compound  symmetry  functional  result
MgZr14In2Sn2O36  P212121  ML-DFT (r2SCAN)  shear modulus 70 GPa
1L-PdSe2/VN(100)  -  ML-r²SCAN+rVV10  unrelaxed work of separation 0.9 J/m²